Surrogate-model predictions

When Lu on Mo's site next to interstitial vanadium (V, which isn't a vacancy) in 2H-MoS2 (P63/mmc) is calculated with surrogate HSE (remark: shallow levels aren't counted), the transition level above valence band (+1/0) is 1.17 eV. We ran ML-estimated HSE06 on the Ca_Zr-V_Zr pair in monoclinic ZrO2 (remark: shallow levels aren't counted) and found that its transition level for -4/-6 relative to the VBM is 2.67 eV. When B on Si's site next to interstitial N in 4H-SiC is calculated with ML-predicted HSE06 (remark: shallow levels aren't counted), the ε(0/-1) − E_V is 2.06 eV. We ran ML-HSE06 on Ag in place of one W atom next to substitutional Br on the S sublattice in 2H-WS2 (remark: shallow levels aren't counted) and found that its transition level above valence band (-1/-2) is 0.98 eV. We ran surrogate HSE06 on Fe in place of one Zn atom next to the O vacancy in crystalline InGaZnO4, with Ga and Zn ordered in rows (remark: shallow levels aren't counted) and found that its (+2/0) level measured from the valence band maximum is 2.55 eV. We ran ML-HSE06 on the C_O-Cu_Al complex in α-Al2O3 (R-3c) (remark: shallow levels aren't counted) and found that its ε(+3/+2) referenced to the valence band edge is 2.06 eV. We ran estimated HSE06 on a pair made of nitrogen-site phosphorus and interstitial vanadium in wurtzite AlN (remark: shallow levels aren't counted) and found that its acceptor ionization energy (0/-) is 5.25 eV. We ran estimated HSE06 on the N_C substitutional defect in the first coordination shell of Si at a site normally held by C in C (Fd-3m) (remark: shallow levels aren't counted) and found that its E(+1/0) − E_VBM is 3.58 eV.